Machine-learning estimates, not calculations

## Mo3Ge(100) on InBi(001)
estimated r2SCAN+rVV10 results
separation work: 2.1 J/m²

## V(110) deposited on NiSi2(111)
estimated r2SCAN+rVV10 results
remark: this method has passed no lab check, and failed one on pairs that react
ideal work of separation (W_sep): 4 J/m²

## MgSc2S4(110) on SrBi2O4(100)
estimated r2SCAN+rVV10 results
separation work: 0.5 J/m²

## PtSn(10-10) on ScRh3(100)
estimated r2SCAN+rVV10 results
separation work: 3 J/m²

## K3AuO(110) on Rb2Te(111)
estimated r2SCAN+rVV10 results
separation work: 0.5 J/m²

## Li(110) on Y2BiO2(001)
estimated r2SCAN+rVV10 results
separation work: 1.9 J/m²

## ScPt3(111) on Rh(100)
estimated r2SCAN+rVV10 results
separation work: 4.3 J/m²

## Sn(110) on ZrTe5(010)
estimated r2SCAN+rVV10 results
separation work: 0.4 J/m²

## Fm-3m KCl(110) on Fd-3m MgRh2O4(110)
estimated r2SCAN+rVV10 results
separation work: 1 J/m²

## Cmcm YGe(111) on Fm-3m Rh(100)
estimated r2SCAN+rVV10 results
separation work: 3.8 J/m²

## Bi3Se4(0001) on Ba3SnO(111)
estimated r2SCAN+rVV10 results
separation work: 1.6 J/m²

## TiSi2(010) [Cmcm] on MnPt(001)
estimated r2SCAN+rVV10 results
separation work: 3.5 J/m²

## Sr(111) deposited on BaF2(111)
estimated r2SCAN+rVV10 results
remark: this method failed a lab check: a work of adhesion's change between two substrates
ideal work of separation (W_sep): 0.5 J/m²

## Bi(0001) deposited on Li2O(110)
estimated r2SCAN+rVV10 results
remark: this method failed a lab check: a work of adhesion's change between two substrates
ideal work of separation (W_sep): 0.3 J/m²

## Pnnm OsP2(010) on Fd-3m MgAl2O4(100)
estimated r2SCAN+rVV10 results
separation work: 1.2 J/m²

## K2Se(110) on BiOF(001)
estimated r2SCAN+rVV10 results
separation work: 0.5 J/m²

## Cr2AlC(0001) on WC(10-10)
estimated r2SCAN+rVV10 results
separation work: 5.9 J/m²

## Ta3B2(100) on ZnCl2(110)
estimated r2SCAN+rVV10 results
remark: this method failed a lab check: work of separation
separation work: 1.7 J/m²

## FeAl6(100) on CaTiO3(100)
estimated r2SCAN+rVV10 results
remark: this method failed a lab check: work of separation
separation work: 1.5 J/m²

## BaMoO3(100) on Ca4P2O(001)
estimated r2SCAN+rVV10 results
remark: this method failed a lab check: work of separation
separation work: 1.8 J/m²

## Cmcm CaTi2O4(001) on P4/mbm KAlF4(001)
estimated r2SCAN+rVV10 results
remark: this method failed a lab check: work of separation
separation work: 0.5 J/m²

## MnPt(101) on SrTl(100)
estimated r2SCAN+rVV10 results
separation work: 2.1 J/m²

## CuBSe2(110) on MgBe2N2(10-11)
estimated r2SCAN+rVV10 results
separation work: 0.4 J/m²

## Ti3Se4(10-10) on Ni3S2(01-12)
estimated r2SCAN+rVV10 results
separation work: 2.1 J/m²

## ScS(100) on MgPd(111)
estimated r2SCAN+rVV10 results
separation work: 1.8 J/m²

## TiW(100) [bcc (100)] on Ni3C(10-14)
estimated r2SCAN+rVV10 results
separation work: 5.1 J/m²

## Tl(0001) deposited on B-terminated MgB2(0001)
estimated r2SCAN+rVV10 results
remark: this method has passed no lab check, and failed one on pairs that react
ideal work of separation (W_sep): 1.9 J/m²

## Fd-3m ZnGa2O4(100) on Cmcm Sr2Ta2O7(010)
estimated r2SCAN+rVV10 results
separation work: 0.9 J/m²

## BaAg5(11-21) on SnWO4(010)
estimated r2SCAN+rVV10 results
remark: this method failed a lab check: work of separation
separation work: 1.2 J/m²

## NbP(103) on Sr3SnO(100)
estimated r2SCAN+rVV10 results
separation work: 1.7 J/m²

## Pnma ZrGe(001) on Pnma PbBr2(001)
estimated r2SCAN+rVV10 results
remark: this method failed a lab check: work of separation
separation work: 0.7 J/m²

## Pd2B(010) on cubic CdSe(110)
estimated r2SCAN+rVV10 results
remark: this method failed a lab check: work of separation
separation work: 1.1 J/m²